crystal & space group & functional & remark & result \\
\hline
Li₆Lu₂PClO₉ & No. 2 & ML-r²SCAN & - & hydrostatic pressure coefficient of the energy gap 33 meV/GPa \\
GeMnInS₄ & No. 164 & ML-r²SCAN & - & largest principal plasma frequency 1.96 eV \\
Zn(0001) (P6₃/mmc) grown on BaSe(100) (Fm-3m) & - & ML-r2SCAN+rVV10 & - & interfacial dipole 1.39 eV \\
La4Y3ScAg5Rh2 & Cmm2 & ML-r²SCAN & probably metallic, and in good metals electrons carry most of the heat & minimum lattice thermal conductivity 0.431 W/(m·K) \\
ZrMnCu₂Pt₆ & No. 215 & ML-r²SCAN & - & bulk-to-shear modulus ratio 2.73 \\
Pnma Ca3AsN(100) on F-43m ZnTe(110) & - & ML-r2SCAN+rVV10 with HSE06 band edges & - & conduction band lineup (Ca₃AsN measured from ZnTe) 0.51 eV \\
Bi2CdTiO6 & R3 & ML-r2SCAN shifted to the HSE06 gap & - & ordinary-ray index of refraction at a wavelength of 589 nm 2.50 \\
Ir₂Au & No. 164 & ML-r²SCAN & - & mean imaginary dielectric constant ε₂ due to interband transitions at wavelengths of 800 to 2500 nm 74.4 \\
Zr₂CrNiIr₂Al₂ & No. 115 & ML-r²SCAN & - & spin polarisation at the Fermi level 3 % \\
Pd4Al3Ge & Im-3m & ML-r²SCAN & - & absorption cross section per unit volume of a small sphere in water from 400 to 700 nm 23.3 μm²/μm³ \\
CaRu(BO₃)₂ & No. 148 & ML-r2SCAN+U & - & E 151 GPa \\
Cs₂NaMn₃RhTe₆ & No. 166 & ML-r2SCAN+rVV10 & - & cell volume per atom 30.9 Å3/atom \\
MgMo₂In₃ & No. 26 & ML-r²SCAN & - & √⟨v_F²⟩ 3.51 ×10⁵ m/s \\
STaSn & P21/m & ML-r²SCAN & - & average acoustic velocity 2.27 km/s \\
LuNb3O9 & P21/m & ML-r2SCAN shifted to the HSE06 gap & - & 589 nm birefringence 0.106 \\
CuAs & Immm & ML-r²SCAN & - & imaginary part of the interband dielectric function at 0.75 eV 29.7 \\